ML estimates for known or invented materials.

We ran ML-r2SCAN+rVV10 on amorphous (Nb2O5)0.351(TiO2)0.473(ZrO2)0.176 (remark: a learned potential made the glass) and found that its formation energy per atom is -3.10 eV/atom.